Estimates, from a fitted model

At room temperature the ML-estimated thermal conductivity of Ca2.958Mn0.003Fe0.099Al1.94Ge0.05Si2.95O12 [Ia-3d] is approximately 7.9 W/(m K).
Figure 3. Structure of PrBPd3Pt2W2, whose ML-estimated volume per atom is 16.38 Å³.
Subject: CrTa0.03Nb0.97O4 ML-estimated E_g
Hi, the value is 2.43 eV.
The ML-estimated band gap of Rh1.95Nd0.05O3 equals 1.8 eV.